Properties predicted by machine learning for real and hypothetical materials:

Ag3VSe4 (space group Pmn21) | ML-r2SCAN+rVV10 | E_f -0.32 eV/atom
LiSiSO3F3 (space group P2_1/c) | ML-r2SCAN+rVV10 | hole mass 11.0 m_e
Pbcn W2C(101) on P21/c La2SiO5(010) | ML-r2SCAN+rVV10 with HSE06 band edges (remark: this method failed a lab check) | electron barrier height 2.09 eV
amorphous Bi38Ga23Si26Te13 | ML-r2SCAN (remark: a learned potential made the glass) | DC dielectric constant 25.3